Estimates from a network trained on simulations for possibly hypothetical materials (not calculations):

Ra₃Y₄O₉ [P2₁, #4] / ML-HSE06 / estimated band gap: 4.7 eV